Estimates for ideal, clean interfaces

At the ML-predicted r2SCAN+rVV10 level, hexagonal AlN (0001)B grown on cuprite Cu<sub>2</sub>O (111) shows an ideal work of separation of 2.5 J/m^2.
According to ML-predicted r2SCAN+rVV10, tetragonal Ti<sub>2</sub>N (210) grown on β′-NbRu (111) has an ideal work of separation of 4.4 J/m^2.
At the ML-predicted r2SCAN+rVV10 level, tetragonal ZnSiAs<sub>2</sub> (110) grown on monoclinic Cu<sub>2</sub>GeSe<sub>3</sub> (010) shows an ideal work of separation of 1.5 J/m^2.
At the ML-predicted r2SCAN+rVV10 level, Sn (100) on YTaO<sub>4</sub> (010) (remark: this method failed a lab check: a work of adhesion's change between two substrates) shows an ideal work of separation of 0.4 J/m^2.
According to ML-predicted r2SCAN+rVV10, Ca(111) on MgSiN2(100) (β-NaFeO2 structure) (remark: this method failed its lab check) has an ideal work of separation of 2 J/m^2.
According to ML-predicted r2SCAN+rVV10, cubic YB<sub>12</sub> (100) grown on η′-Cu<sub>6</sub>Sn<sub>5</sub> (001) has an ideal work of separation of 2.2 J/m^2.
At the ML-predicted r2SCAN+rVV10 level, hexagonal WN (10-10) grown on cubic LuMg (100) shows an ideal work of separation of 3.5 J/m^2.
According to ML-predicted r2SCAN+rVV10, cubic Ir (110) grown on cubic LaMg (100) has an ideal work of separation of 4.7 J/m^2.